Cu5Al9TiS20 in C2/m, monoclinic
functional: ML-HSEsol
estimated VBM–CBM gap: 0.05 eV

GdBiB2O8 in P-1, triclinic
functional: ML-HSE06
estimated VBM–CBM gap: 2.48 eV

TaVSbTe6 in P-1
functional: ML-HSE06
estimated VBM–CBM gap: 0.04 eV

ZrSnSe3 in R-3, rhombohedral
functional: ML-HSE06
estimated VBM–CBM gap: 0.80 eV

Hg4Cd8Zn3CuTe16 in I-4, tetragonal
functional: ML-HSEsol
estimated VBM–CBM gap: 0.04 eV

Hg3Nb2O8 in I41/a, tetragonal
functional: ML-GW (G₀W₀@r2SCAN)
estimated VBM–CBM gap: 3.01 eV

Ba2Zr7PbO18 in Cmm2, orthorhombic
functional: ML-HSE06
estimated VBM–CBM gap: 3.56 eV

Cu3GeRh4 in I-42m
functional: ML-HSEsol
estimated VBM–CBM gap: 0.00 eV